Surrogate-model predictions

4H-silicon carbide, Se_{C}-Cuᵢ complex; surrogate HSE06 hybrid DFT; binding energy (positive if they attract) (Se_C(+2) + Cu_i(+1) → Se_C–Cu_i(+3)): -0.83 eV
YF3 in Pnma, As migration by the interstitial mechanism, orthorhombic, charge -1; estimated HSE06 hybrid DFT; migration barrier: 0.64 eV
rutile germanium dioxide, Ag_{Ge}-Si_{Ge} complex; ML-estimated HSE06 hybrid DFT; binding energy (positive if they attract) (Fermi level at mid-gap): 0.34 eV
wurtzite AlN in P63mc, Cl on N's site next to S on N's site; ML-predicted HSE06 hybrid DFT; binding energy (positive if they attract) (Cl_N(0) + S_N(+1) → Cl_N–S_N(+1)): 0.18 eV
alpha-Al2O3 in R-3c, Fe on Al's site next to interstitial C; surrogate HSE06 hybrid DFT (remark: shallow levels aren't counted); transition level above valence band (-1/-2): 5.75 eV
garnet YAG, diffusion of interstitial Ru, q=+2; ML-HSE06 hybrid DFT; migration barrier: 1.47 eV
rhombohedral lanthanum aluminate, Sb_{La}-Ti_{Al} complex; ML-HSE06 hybrid DFT; binding energy (positive if they attract) (Sb_La(-2) + Ti_Al(0) → Sb_La–Ti_Al(-2)): 0.39 eV
cubic diamond (carbon), Sb_{C}-Cᵢ complex; estimated HSE06 hybrid DFT; binding energy (positive if they attract) (Fermi level at mid-gap): 2.23 eV
bixbyite indium oxide in Ia3̄, Y_{In}-Zr_{In} complex; surrogate HSE06 hybrid DFT; binding energy (positive if they attract) (between neutral defects): 0.07 eV
baddeleyite-type hafnium oxide, Na_{Hf}-S_{O} complex; estimated HSE06 hybrid DFT (remark: shallow levels aren't counted); transition level below conduction band (+5/+3): 4.54 eV
zincblende indium phosphide, diffusion of interstitial N, q=+2; surrogate r2SCAN meta-GGA; migration barrier: 1.53 eV
monoclinic zirconia, Li_{Zr}-Ta_{Zr} complex; ML-estimated HSE06 hybrid DFT (remark: shallow levels aren't counted); transition level above valence band (-2/-3): 5.18 eV
diamond cubic silicon in Fd3̄m, S_{Si}-Mnᵢ complex; ML-predicted HSE06 hybrid DFT; binding energy (positive if they attract) (Fermi level at mid-gap): 1.23 eV
wurtzite gallium nitride, Cuᵢ-Liᵢ complex; estimated HSE06 hybrid DFT (remark: shallow levels aren't counted); transition level below conduction band (+3/+2): 3.14 eV
ordered crystalline IGZO, diffusion of interstitial Ba, q=+2; ML-predicted r2SCAN meta-GGA; migration barrier: 1.39 eV
α-quartz silica in P3₂21, P_{O}-Hᵢ complex; surrogate HSE06 hybrid DFT; binding energy (positive if they attract) (P_O(+2) + H_i(+1) → P_O–H_i(+3)): -0.81 eV
HZO in Pc, Sc_{Hf}-Y_{Zr} complex, ordered alloy phase; ML-predicted HSE06 hybrid DFT (remark: shallow levels aren't counted); transition level above valence band (+2/+1): 0.4 eV
Cu2O in Pn-3m, Lu on Cu's site next to interstitial Na; ML-estimated HSE06 hybrid DFT (remark: shallow levels aren't counted); transition level above valence band (+2/+1): 0.98 eV
anatase TiO2 in I41/amd, As on Ti's site next to Be on Ti's site; surrogate HSE06 hybrid DFT; binding energy (positive if they attract) (As_Ti(-1) + Be_Ti(-2) → As_Ti–Be_Ti(-3)): 0.17 eV
zincblende cadmium telluride, diffusion of interstitial N, q=+1; estimated HSE06 hybrid DFT; migration barrier: 0.97 eV
MgO in Fm-3m, interstitial Fe next to interstitial Ni; ML-predicted HSE06 hybrid DFT (remark: shallow levels aren't counted); transition level above valence band (+4/+3): 1.49 eV
TiSi2 in Fddd, S migration by the vacancy mechanism, C54, on Si's site, paired with a vacancy of Si; ML-estimated r2SCAN meta-GGA; migration barrier: 0.98 eV
2H-tungsten diselenide, B_{W}-Sn_{W} complex; estimated HSE06 hybrid DFT (remark: shallow levels aren't counted); transition level above valence band (-1/-2): 0.63 eV
calcium fluoride in Fm3̄m, Cd_{Ca}-Fᵢ complex; estimated HSE06 hybrid DFT; binding energy (positive if they attract) (Cd_Ca(0) + F_i(0) → Cd_Ca–F_i(0)): 0.3 eV